Estimates, from a fitted model

# ML-estimated out-of-plane lattice constant [Å]
Co3Sn2S1.85Se0.15 (#166) = 15.42
Ba2Mn0.3Mg0.7Ag1.854Se2O2 (#139) = 19.11
Pd0.98CAs0.02 (#194) = 6.22
Rb0.8Fe1.6Se0.85Te0.15S (#87) = 8.74
BaYMnRuO6 (#140) = 10.82
SbN0.4As0.6 (#164) = 10.29
Nd4Te3Si2O7 (#141) = 12.51
HoRu4Ga6 (#121) = 8.49
NdNi9P2 (#194) = 7.17
Gd2Se2Te (#139) = 14.44
NaIn2AgS4 (#122) = 11.35
P-6 LiPrF4 = 6.36
AuS5Sn4 (#160) = 18.20
R-3m HoCuPO = 13.78
PdH8I6N2 (#128) = 9.59
K2PtC6As6 (#162) = 8.62